Machine-learning estimates, not calculations

Task: estimate the ML-r2SCAN+rVV10 result for monoclinic BaBiO$_{3}$(10-1) with a tetragonal RuO$_{2}$(100) overlayer (remark: this method failed a lab check: work of separation).
Answer: ideal work of separation (W$_{sep}$) 1.69 J/m^2

Q: What does ML-r2SCAN+rVV10 give for orthorhombic Ba$_{5}$Sb$_{4}$(100) with a cubic Cu(111) overlayer (remark: this method failed a lab check: work of separation)?
A: The ideal work of separation (W$_{sep}$) is 1.65 J/m^2.

Task: estimate the ML-r2SCAN+rVV10 result for P63/mmc ZrNi3(0001) on Fm-3m Mg2Sn(111) (remark: this method failed a lab check: work of separation).
Answer: ideal work of separation (W$_{sep}$) 2.17 J/m^2

Q: What does ML-r2SCAN+rVV10 give for Cmcm TaB(010) on Cmce Ba5Sb4(100) (remark: this method failed a lab check: work of separation)?
A: The ideal work of separation (W$_{sep}$) is 2.32 J/m^2.

Task: estimate the ML-r2SCAN+rVV10 result for NiAl(110) on top of SrMoO$_{4}$(112) (remark: this method failed a lab check: a work of adhesion's change between two substrates).
Answer: separation work 0.76 J/m^2

Q: What does ML-r2SCAN+rVV10 give for cubic Pd$_{13}$Te$_{3}$(111) with a cubic MgAu(111) overlayer?
A: The ideal work of separation (W$_{sep}$) is 3.26 J/m^2.

Task: estimate the ML-r2SCAN+rVV10 result for Cu$_{3}$Au(111) on top of CaCO$_{3}$(10−14) (remark: this method failed a lab check: a work of adhesion's change between two substrates).
Answer: separation work 0.64 J/m^2

Q: What does ML-r2SCAN+rVV10 give for P4132 Ta3Al2C(100) on P4132 Nb3Al2C(100)?
A: The ideal work of separation (W$_{sep}$) is 5.02 J/m^2.

Task: estimate the ML-r2SCAN+rVV10 result for cubic TiRu(111) with a cubic K(100) overlayer.
Answer: ideal work of separation (W$_{sep}$) 1.25 J/m^2

Q: What does ML-r2SCAN+rVV10 give for hexagonal Be(0001) with a cubic V$_{3}$Si(111) overlayer?
A: The ideal work of separation (W$_{sep}$) is 3.62 J/m^2.

Q: What does ML-r2SCAN+rVV10 give for rhombohedral CdCN$_{2}$(01-12) with a cubic Rh(111) overlayer (remark: this method failed a lab check: work of separation)?
A: The ideal work of separation (W$_{sep}$) is 1.35 J/m^2.

Q: What does ML-r2SCAN+rVV10 give for C2/m SrBi2O4(100) on Pnnm FeP2(101)?
A: The ideal work of separation (W$_{sep}$) is 0.45 J/m^2.

Task: estimate the ML-r2SCAN+rVV10 result for Fd-3m LaPt2(110) on Cmcm ScGe2(010).
Answer: ideal work of separation (W$_{sep}$) 2.88 J/m^2

Task: estimate the ML-r2SCAN+rVV10 result for monoclinic NdB$_{3}$O$_{6}$(10-1) with a cubic Pd$_{3}$Sn(100) overlayer (remark: this method failed a lab check: work of separation).
Answer: ideal work of separation (W$_{sep}$) 0.86 J/m^2

Q: What does ML-r2SCAN+rVV10 give for P63/mmc Hf2S(10-12) on I4/mmm Na2HgO2(001) (remark: this method failed a lab check: work of separation)?
A: The ideal work of separation (W$_{sep}$) is 2.25 J/m^2.

Task: estimate the ML-r2SCAN+rVV10 result for Co(0001) on top of LaGaO$_{3}$(010) (remark: this method failed a lab check: a work of adhesion's change between two substrates).
Answer: separation work 1.98 J/m^2